# Machine-learning estimates for known or invented materials

ML-r2SCAN gives amorphous Ge19Sb9Se36S36 (remark: a learned potential made the glass) a low-frequency dielectric constant of 8.7.
ML-r2SCAN gives amorphous B66Si34 oxynitride with 26% N (remark: a learned potential made the glass) a low-frequency dielectric constant of 4.12.
ML-r2SCAN gives a-Si₁₇.₈Ba₁₅Al₆.₇O₆₀.₆ (remark: a learned potential made the glass) a low-frequency dielectric constant of 9.5.
ML-r2SCAN gives amorphous Si38C36H26 at 2.373 g/cm³ (remark: a learned potential made the glass) a low-frequency dielectric constant of 8.6.